Estimated by a model fitted to DFT

We ran ML-estimated r2SCAN+rVV10 on HoTl(111)/TiO2(101) [P42/mnm] (remark: this method failed a lab check: work of separation) and found that its work of separation is 2.8 J/m2. When FePt(100)/ZnO(11-20) is calculated with ML-estimated r2SCAN+rVV10 (remark: this method failed a lab check: work of separation), the work of separation is 1.6 J/m2. We ran ML-estimated r2SCAN+rVV10 on CdZnTe2(100) [zincblende (110)]/Cu3NbS4(110) and found that its work of separation is 0.6 J/m2. We ran ML-estimated r2SCAN+rVV10 on R-3m KNdTe2(10-14) on P63/mmc GaSe(0001) and found that its work of separation is 0.3 J/m2. When NiSi2(110)/TaSi2(10-10) is calculated with ML-estimated r2SCAN+rVV10, the work of separation is 2.7 J/m2. We ran ML-estimated r2SCAN+rVV10 on TiRe(100)/Sr4As2O(001) (remark: this method failed a lab check: work of separation) and found that its work of separation is 1.8 J/m2. We ran ML-estimated r2SCAN+rVV10 on TaN(10-10) [P-62m]/NiSi(011) and found that its work of separation is 3.9 J/m2. When P63/mmc Ta2GaC(0001) on I4/mmm TiAl3(001) is calculated with ML-estimated r2SCAN+rVV10, the work of separation is 4.7 J/m2. We ran ML-estimated r2SCAN+rVV10 on Mo2N(101)/Ni2Ge(001) and found that its work of separation is 5 J/m2. We ran ML-estimated r2SCAN+rVV10 on P42/mnm CrO2(100) on I4/mmm Ba2SnO4(001) (remark: this method failed a lab check: work of separation) and found that its work of separation is 0.6 J/m2. We ran ML-estimated r2SCAN+rVV10 on CoPt(101)/B6O(0001) (remark: this method failed a lab check: work of separation) and found that its work of separation is 3.7 J/m2. When YPt2(100)/HfW2(100) is calculated with ML-estimated r2SCAN+rVV10, the work of separation is 5.3 J/m2. We ran ML-estimated r2SCAN+rVV10 on IrO2(101)/WC(10-10) and found that its work of separation is 3.1 J/m2. When Imm2 Cu2GeTe3(101) on Pbam Y4C5(010) is calculated with ML-estimated r2SCAN+rVV10, the work of separation is 2.2 J/m2. When FeCo(110)/Pr2O2Te(101) is calculated with ML-estimated r2SCAN+rVV10 (remark: this method failed a lab check: work of separation), the work of separation is 1.4 J/m2. When AlB2(0001)/HfW2(110) is calculated with ML-estimated r2SCAN+rVV10, the work of separation is 4.9 J/m2.